# A fitted model's guesses for known or invented materials (not calculations)

When Te and Pd on each other's sites in CdPdTeO6 (P-31c) (charge: 0) is calculated with ML-r2SCAN, the total energy change on exchanging the positions of two nearby atoms is 1.29 eV.
When the Y_Rh–Rh_Y double antisite in Rh8MgY3 (#160) (charge: 0) is calculated with ML-r2SCAN, the total energy change on exchanging the positions of two nearby atoms is 2.16 eV.
When the Mn_Sn–Sn_Mn double antisite in Sn4Mn4K3 (#71) (charge: 0) is calculated with ML-r2SCAN, the total energy change on exchanging the positions of two nearby atoms is 1.30 eV.
When the Tc_Al–Al_Tc double antisite in Al2Tc4Gd (#58) (charge: 0) is calculated with ML-r2SCAN, the total energy change on exchanging the positions of two nearby atoms is 1.30 eV.
We ran ML-r2SCAN on the Sb_Sr–Sr_Sb double antisite in SrSbO2I (#63) (charge: 0) and found that its total energy change on exchanging the positions of two nearby atoms is 1.65 eV.
When Cd and Te on each other's sites in Cd4Te2SeS (Pc) (charge: 0) is calculated with ML-r2SCAN, the total energy change on exchanging the positions of two nearby atoms is 3.81 eV.
When paired Ti-on-V and V-on-Ti antisites in VTi2C3 (#12) (charge: 0) is calculated with ML-r2SCAN, the total energy change on exchanging the positions of two nearby atoms is -0.03 eV.
When Eu and Zn on each other's sites in EuZn5 (P6/mmm) (charge: 0) is calculated with ML-r2SCAN, the total energy change on exchanging the positions of two nearby atoms is 3.14 eV.
When the Sr_Cr–Cr_Sr double antisite in Cr4Y3Sr6SbO19 (#1) (charge: 0) is calculated with ML-r2SCAN+U, the total energy change on exchanging the positions of two nearby atoms is 3.54 eV.
When Co and Tm on each other's sites in TmCoGe2 (Cmcm) (charge: 0) is calculated with ML-r2SCAN, the total energy change on exchanging the positions of two nearby atoms is 3.87 eV.
When the Cl_Br–Br_Cl double antisite in O2H6ClLiBr7 (#14) (charge: 0) is calculated with ML-r2SCAN+rVV10, the total energy change on exchanging the positions of two nearby atoms is 0.12 eV.
We ran ML-r2SCAN on the Ti_Hf–Hf_Ti double antisite in HfTi3Cu2Te8 (#53) (charge: 0) and found that its total energy change on exchanging the positions of two nearby atoms is 0.12 eV.